Approximate values from a learned model for known or invented materials (not simulated directly).

| Compound | Method | Remark | Predicted E$_g$ (Tauc) [eV] |
|---|---|---|---|
| amorphous Sc67Mg23Zr10 oxide | ML-r2SCAN with HSE06's shift | a learned potential made the glass; this method failed a lab check | 5.4 |
| amorphous Te–Ta–O (19.1 at.% Te, 12.2 at.% Ta and 68.7 at.% O) | ML-r2SCAN with HSE06's shift | a learned potential made the glass; this method failed a lab check | 3.8 |
| amorphous Si–Ge–Ca–O (21.2 at.% Si, 10.3 at.% Ge, 2.7 at.% Ca and 65.8 at.% O) | ML-r2SCAN with HSE06's shift | a learned potential made the glass; this method failed a lab check | 5.7 |
| amorphous ZnSbSe (atomic ratio Zn:Sb:Se = 28:17:55) | ML-r2SCAN with HSE06's shift | a learned potential made the glass; this method failed a lab check | 1.6 |
| amorphous WSeS (atomic ratio W:Se:S = 46:38:16) | ML-r2SCAN with HSE06's shift | a learned potential made the glass; this method failed a lab check | 2.1 |
| amorphous Al46Si40Bi14 oxide | ML-r2SCAN with HSE06's shift | a learned potential made the glass; this method failed a lab check | 4.8 |
| amorphous B57Y30Ir7Al6 oxide | ML-r2SCAN with HSE06's shift | a learned potential made the glass; this method failed a lab check | 5.0 |
| amorphous Si–Ca–O–N (33.4 at.% Si, 6.8 at.% Ca, 32.3 at.% O and 27.5 at.% N) | ML-r2SCAN with HSE06's shift | a learned potential made the glass; this method failed a lab check | 5.2 |
| amorphous Ti–Al–Si–Ta–O–N (13.1 at.% Ti, 12 at.% Al, 8.4 at.% Si, 2.9 at.% Ta, 54 at.% O and 9.5 at.% N) | ML-r2SCAN with HSE06's shift | a learned potential made the glass; this method failed a lab check | 3.8 |
| amorphous Si–Al–Y–Hf–O (17.3 at.% Si, 10.1 at.% Al, 6.1 at.% Y, 2.5 at.% Hf and 64 at.% O) | ML-r2SCAN with HSE06's shift | a learned potential made the glass; this method failed a lab check | 6.4 |
| amorphous SbPTe (atomic ratio Sb:P:Te = 55:11:34) | ML-r2SCAN with HSE06's shift | a learned potential made the glass; this method failed a lab check | 0.3 |
| amorphous Al53Se47 oxide | ML-r2SCAN with HSE06's shift | a learned potential made the glass; this method failed a lab check | 4.8 |
| amorphous As35Ge29Se36 | ML-r2SCAN with HSE06's shift | a learned potential made the glass; this method failed a lab check | 1.0 |
| amorphous P17Se49Te34 | ML-r2SCAN with HSE06's shift | a learned potential made the glass; this method failed a lab check | 0.9 |
| amorphous GeSbTe (atomic ratio Ge:Sb:Te = 43:24:33) | ML-r2SCAN with HSE06's shift | a learned potential made the glass; this method failed a lab check | 0.3 |
| amorphous Mg19Sn4Se77 | ML-r2SCAN with HSE06's shift | a learned potential made the glass; this method failed a lab check | 1.6 |
| amorphous WTeS (atomic ratio W:Te:S = 6:23:71) | ML-r2SCAN with HSE06's shift | a learned potential made the glass; this method failed a lab check | 1.1 |
| amorphous Hf–Si–Lu–O (22.9 at.% Hf, 5.8 at.% Si, 5.5 at.% Lu and 65.8 at.% O) | ML-r2SCAN with HSE06's shift | a learned potential made the glass; this method failed a lab check | 5.6 |
| amorphous Zr–Al–O–N (36.5 at.% Zr, 3.2 at.% Al, 25.3 at.% O and 35 at.% N) | ML-r2SCAN with HSE06's shift | a learned potential made the glass; this method failed a lab check | 2.9 |
| amorphous GaZrGeAs (atomic ratio Ga:Zr:Ge:As = 34:8:32:26) | ML-r2SCAN with HSE06's shift | a learned potential made the glass; this method failed a lab check | 0.9 |
| amorphous Ni42Ca32Y26 oxynitride with 35% N | ML-r2SCAN with HSE06's shift | a learned potential made the glass; this method failed a lab check | 3.1 |
| amorphous GaGeTeSe (atomic ratio Ga:Ge:Te:Se = 43:2:20:35) | ML-r2SCAN with HSE06's shift | a learned potential made the glass; this method failed a lab check | 1.3 |
| amorphous Si81Zn19 oxide | ML-r2SCAN with HSE06's shift | a learned potential made the glass; this method failed a lab check | 5.3 |
| amorphous Y–Te–O–N (31.6 at.% Y, 11.7 at.% Te, 28.3 at.% O and 28.3 at.% N) | ML-r2SCAN with HSE06's shift | a learned potential made the glass; this method failed a lab check | 2.7 |